Approximate values from a learned model for real and hypothetical materials (not calculations)

ML-r2SCAN meta-GGA run on hexagonal Pt₅SiSn₃ in P6₃/mcm finished: V/N = 18 Å³/atom